Estimated by a model fitted to DFT

Compound	Symmetry	Case	Functional	Remark	Result
4H-SiC	-	nearest-neighbor pair of zinc replacing a carbon atom and iron substituting for carbon	ML-predicted HSE06	shallow levels aren't counted	-1/-2 thermodynamic level (from VBM) 2.44 eV
monoclinic HfO2	-	Ti substituting for Hf as a nearest neighbour of one Fe atom in an interstitial position	ML-predicted HSE06	shallow levels aren't counted	location of ε(+3/+2) above the valence band edge 1.77 eV
β-Ga2O3	-	substitutional W on the Ga site paired with Al substituting for Ga at nearest-neighbour distance	ML-HSE06	shallow levels aren't counted	transition level above valence band (+1/0) 3.54 eV
baddeleyite (ZrO2)	-	1NN complex of substitutional P on the O site with the Cl interstitial	estimated HSE06	shallow levels aren't counted	+8/+6 level, VBM-referenced 1.07 eV
CaF2	Fm-3m	substitutional Li on the Ca site with the O_i defect as its nearest neighbour	ML-HSE06	shallow levels aren't counted	0/-1 ionization level above the VBM 2.16 eV
θ-Al2O3	-	Sc replacing an Al atom paired with a C_i interstitial	ML-predicted HSE06	shallow levels aren't counted	-1/-2 level relative to the VBM 5.1 eV
bulk 2H-WSe2	-	N on Se's site next to Sn on W's site	ML-HSE06	shallow levels aren't counted	position of the -1/-2 level above the VBM 0.94 eV
diamond	-	nearest-neighbor pair of a carbon vacancy and gallium on the carbon site	ML-HSE06	shallow levels aren't counted	ε(0/-1) referenced to the valence band edge 1.46 eV
anatase TiO2	-	nearest-neighbor pair of fluorine replacing an oxygen atom and an arsenic atom occupying a titanium site	ML-HSE06	shallow levels aren't counted	transition level above valence band (+2/0) 3.18 eV
α-quartz SiO2	-	complex of Nb on the Si site and a K atom at an interstitial site	ML-predicted HSE06	shallow levels aren't counted	energy of the +1/0 transition above the valence band top 4.72 eV
cubic BN	-	empty B lattice site as a nearest neighbour of one La atom in place of a host B atom	ML-predicted HSE06	shallow levels aren't counted	energy of the -2/-3 transition above the valence band top 4.1 eV
wurtzite GaN	P63mc	C on Ga's site next to interstitial Co	estimated HSE06	shallow levels aren't counted	ε(+2/+1) referenced to the valence band edge 2.69 eV
diamond cubic Si	Fd-3m	single Se atom replacing Si and the Sb_Si substitutional defect on neighbouring sites	ML-HSE06	shallow levels aren't counted	+2/+1 level, VBM-referenced 0.02 eV
Hf0.5Zr0.5O2 in hafnia's polar orthorhombic form, with Hf and Zr in alternate (001) planes	-	C on O's site next to Ca on Hf's site	surrogate HSE06	shallow levels aren't counted	ε(-2/-4) referenced to the valence band edge 3.74 eV
MgO	Fm-3m	Na_Mg-K_i pair	ML-predicted HSE06	shallow levels aren't counted	transition level above valence band (+1/0) 0 eV
zinc-blende SiGe	F-43m	first-neighbour pair formed by Fe at an interstitial site and a single Co interstitial, an ordered alloy	ML-HSE06	shallow levels aren't counted	ε(+1/0) above the valence band maximum 0.98 eV
alpha-SnO	-	scandium at a tin site beside fluorine at an oxygen site	ML-estimated HSE06	shallow levels aren't counted	+2/0 ionization level above the VBM 0.04 eV
zinc-blende GaAs	-	single O interstitial immediately neighbouring F at an interstitial site	surrogate HSE06	shallow levels aren't counted	ε(+1/-1) above the valence band maximum 0.24 eV
rutile SnO2	-	Ta replacing a Sn atom beside a Li atom occupying a Sn site	estimated HSE06	shallow levels aren't counted	location of ε(+2/+1) above the valence band edge 0.14 eV
B4 ZnO	-	Be_i-Mn_i pair	ML-HSE06	shallow levels aren't counted	+3/+2 ionization level above the VBM 1.1 eV
wurtzite AlN	-	Li at an interstitial site with Fe substituting for Al as its nearest neighbour	estimated HSE06	shallow levels aren't counted	transition level above valence band (+1/0) 2.45 eV
cubic BAs	F-43m	As_B-Co_i pair	ML-estimated HSE06	shallow levels aren't counted	transition level above valence band (+3/+2) 0.08 eV
zircon, ZrSiO4	-	Te at a site normally held by O paired with a single In atom replacing Si at nearest-neighbour distance	surrogate HSE06	shallow levels aren't counted	(+2/+1) level measured from the valence band maximum 1.28 eV
2H-MoS2	P63/mmc	Ba on Mo's site next to Hf on Mo's site	ML-predicted HSE06	shallow levels aren't counted	ε(-2/-3) above the valence band maximum 1.26 eV